Note: every value here is a machine-learned estimate of the named method's result; none was calculated or measured. Some random noise has been added.

With the ML-estimated hybrid DFT (HSE06) functional, the binding energy (positive if they attract) (between neutral defects) for the Zr_i-Hf_Ge complex in diamond-cubic Ge works out to about 1.3 eV.
System: Ba(110) bonded to fluorite-structured ThO2(111) with F at a coverage of 1.43 ML in between (remark: not checked against measurements); functional: ML-estimated DFT (r2SCAN); relaxed work of separation: 0.58 J/m2.
With ML-estimated hybrid DFT (HSE06), the binding energy (positive if they attract) (between neutral defects) for a nickel interstitial paired with a boron interstitial (Ni_i–B_i) in zinc-blende aluminum arsenide is 2.0 eV.
Within ML-estimated r2SCAN+rVV10, the relaxed interfacial work of separation for Tl(0001) bonded to Zr-ended 211 MAX-structured Zr2SnC(0001) with 11.7 atoms of O per square nanometre in between (remark: this method has passed no lab check, and failed one on pairs that react) comes to about 1.1 J/m2.
In ML-estimated r2SCAN+rVV10, the relaxed work of separation (impurity left on the energetically preferred surface) associated with Fe(110) in contact with Pt-ended delafossite-structured PtCoO2(0001) across an interface containing 8.8 N atoms per square nanometre (remark: this method has passed no lab check, and failed one on pairs that react) is about 4.1 J/m2.
In ML-estimated r2SCAN+rVV10, the relaxed separation work (lower of the values for leaving the impurity on the film or on the substrate) associated with the Ir(111)/spinel-structured ZnAl2O4(001) stack with C impurities at 1.4e15 cm⁻² between the layers (remark: this method failed a lab check: a work of adhesion's change between two substrates) is 1.31 J/m2.
ML-estimated hybrid DFT (HSE06) | the Li_i defect added to the vacancy-dopant cluster B3V in diamond-cubic Ge (remark: all defects neutral) | binding energy of the added interstitial | 1.84 eV
Based on ML-estimated hybrid DFT (HSE06), the binding energy of the complex (neutral pair from neutral constituents, > 0 is attractive) for a defect pair of a substitutional Re impurity at the Ge site and interstitial Zr in zinc-blende SiGe (ordered alloy phase) is estimated at 1.98 eV.
System: substitutional vanadium next to substitutional Ta in diamond cubic Si (Fd-3m, cubic); functional: ML-estimated hybrid DFT (HSE06); binding energy (positive if they attract) (between neutral defects): 2.3 eV.
For the binding energy (positive if they attract) (between neutral defects) of a complex of the Cr interstitial and the Li interstitial in α-quartz germania, ML-estimated hybrid DFT (HSE06) yields 0.6 eV.
The work of separation (relaxed separated slabs minus the joined interface, per unit area, with the impurity on its preferred side) that ML-estimated r2SCAN+rVV10 assigns to monoclinic tungsten trioxide-structured WO3(001) covered first with 0.38 ML of Al and then with Co(0001) (remark: this method failed a lab check: a work of adhesion's change between two substrates) is 1.73 J/m2.
